Properties predicted by machine learning for real and hypothetical materials (not calculations).

Formula & Symmetry & System & Functional & Remark & Result \\
\hline
Hf₂₃MgO₁₂N₁₂ & Pm & - & ML-r2SCAN meta-GGA & - & enthalpy of formation -2.34 eV atom⁻¹ \\
CuAlSe2 & I-42d & Se on Al's site & ML-HSE06 hybrid DFT & further charges may be stable & (1+/0) level relative to the valence band maximum 0.41 eV \\
GaLu₅S₉ & P1̄ & Zr incorporated on the Lu sublattice & ML-HSE06 hybrid DFT & further charges may be stable & (1+/0) level relative to the valence band maximum 2.23 eV \\
Ag7CaBi & P3m1 & (10-11) surface & ML-r²SCAN+rVV10 & - & surface energy per unit area 0.98 J/m² \\